Rough figures, taken from calculations and perturbed at random

approximate HSE06 predicts that a vacancy on the Al sublattice with substitutional Si on the Al site as its nearest neighbour in α-Al2O3 [R-3c] (remark: Si_Al–v_Al(+3) can rearrange into a lower defect; the host may rearrange around Si_Al–v_Al(+3); Si_Al–v_Al(+2) can rearrange into a lower defect; the host may rearrange around Si_Al–v_Al(+2); Si_Al–v_Al can rearrange into a lower defect) has a ε(+3/+2) referenced to the valence band edge of -0.19 eV.
approximate HSE06 gives the 1NN complex of H at an interstitial site with Li substituting for Ga in hexagonal GaN a transition level above valence band (0/-1) of 1.06 eV.
approximate HSE06 predicts that N occupying one Si site paired with an extra Ni atom between lattice sites at nearest-neighbour distance in diamond cubic Si [Fd-3m] (remark: the host may rearrange around N_Si–Ni_i(0)) has a transition level above valence band (+1/0) of 0.41 eV.
approximate HSE06 gives the Ca-on-Ga substitution and Al occupying one Ga site on neighbouring sites in beta-Ga2O3 [C2/m] a ε(+1/0) referenced to the valence band edge of 0.12 eV.
approximate HSE06 gives the N_B substitutional defect directly beside the C-on-B substitution in h-BN [P63/mmc] a E(+2/+1) − E_VBM of 0.46 eV.
approximate HSE06 predicts that the first-neighbour pair formed by the Sc-on-Hf substitution and Y substituting for Hf in Hf0.5Zr0.5O2 in hafnia's polar orthorhombic form, with Hf and Zr in alternate (001) planes (remark: the host may rearrange around Sc_Hf–Y_Hf(+1)) has a location of ε(+1/0) above the valence band edge of 1.03 eV.
approximate HSE06 gives N on O's site next to Zn on In's site in c-In2O3 a transition level above valence band (+3/+2) of 1.14 eV.
approximate HSE06 predicts that Ca on Zr's site next to interstitial H in baddeleyite (ZrO2) has a -1/-3 charge-state transition energy above the VBM of 4.57 eV.
approximate HSE06 gives an empty O lattice site paired with a vacancy on the O sublattice at nearest-neighbour distance in rhombohedral LaAlO3 [R-3c] a +1/0 charge-state transition energy above the VBM of 3.83 eV.
approximate HSE06 predicts that the first-neighbour pair formed by the Mg-on-Ti substitution and Mg at a site normally held by Ti in tetragonal SrTiO3 (remark: sensitive to the host's soft mode; the perfect host can distort, which the reference lacks; the host may rearrange around Mg_Ti–Mg_Ti(0); the host may rearrange around Mg_Ti–Mg_Ti(-2)) has a location of ε(0/-2) above the valence band edge of 0.53 eV.
approximate HSE06 gives a single N atom replacing O paired with the Al-on-Si substitution at nearest-neighbour distance in α-quartz SiO2 a thermodynamic -1/-2 level above the valence band of 5.45 eV.
approximate HSE06 gives Sn at a Ga site paired with a vacant As site in zinc-blende GaAs (remark: Sn_Ga–v_As(-1) can rearrange into a lower defect; Sn_Ga–v_As can rearrange into a lower defect) a location of ε(0/-1) above the valence band edge of 1.16 eV.